Properties predicted by machine learning.

When Mn2TaSe3 (Cm) is calculated with ML-DFT (r2SCAN), the modulus of rigidity (G) is 21.7 GPa.

When sodium copper titanium fluoride (Na₂Cu₃TiF₁₂) (P2₁/c) is calculated with ML-DFT (r2SCAN), the modulus of rigidity (G) is 23.2 GPa.

We ran ML-r2SCAN+rVV10 on cesium scandium sulfide (Cs₂Sc₆S₉) (P3̄1m) and found that its modulus of rigidity (G) is 29.0 GPa.

When tantalum silver bismuth oxide (TaAg₃BiO₄) (P1) is calculated with ML-DFT (r2SCAN), the modulus of rigidity (G) is 28.1 GPa.